Predictions of a model fitted to DFT for possibly hypothetical materials (not simulated directly)

1. interface of In0.125Ga0.875As with In0.9375Ga0.0625As0.125P0.875, (001) orientation, at the in-plane lattice constant of In0.125Al0.875As: ML-HSE06 with spin–orbit coupling predicted first layer's gap 1.02 eV
2. interface of In0.125Ga0.875Sb with MgSe0.4375Te0.5625, (110) orientation, at the in-plane lattice constant of GaSb: ML-HSE06 with spin–orbit coupling predicted first layer's gap 0.458 eV
3. interface of In0.25Ga0.75As with Al0.25Ga0.75P, (001) orientation, at the in-plane lattice constant of In0.3125Al0.6875P: ML-HSE06 with spin–orbit coupling predicted first layer's gap 0.98 eV
4. interface of In0.125Al0.1875Ga0.6875N with CdO, (0001) orientation, at the in-plane lattice constant of AlN: ML-HSE06 with spin–orbit coupling predicted first layer's gap 2.86 eV
5. InP/AlAs0.625Sb0.375 on AlAs0.6875P0.3125(001): ML-HSE06 with spin–orbit coupling predicted first layer's gap 1.43 eV
6. interface of AlAs0.8125P0.1875 with GaP, (110) orientation, at the in-plane lattice constant of GaAs: ML-HSE06 with spin–orbit coupling predicted first layer's gap 2.00 eV
7. AlSb/In0.9375Al0.0625As0.4375Sb0.5625 on In0.75Al0.25Sb(110): ML-HSE06 with spin–orbit coupling predicted first layer's gap 0.99 eV
8. InAs/MgS0.875Te0.125 on Ge(110): ML-HSE06 with spin–orbit coupling predicted first layer's gap 0.337 eV